Surrogate-model predictions

2H-WSe2 (P63/mmc), F on Se's site next to In on W's site by estimated DFT-HSE06 (remark: shallow levels aren't counted) → transition level below conduction band (-1/-2) 0.03 eV
2H-tungsten(IV) sulfide (P6₃/mmc, No. 194), phosphorus substitutional on tungsten neighboring a phosphorus substitutional on tungsten by ML-DFT-HSE06 (remark: shallow levels aren't counted) → transition level below conduction band (-1/-2) 0.75 eV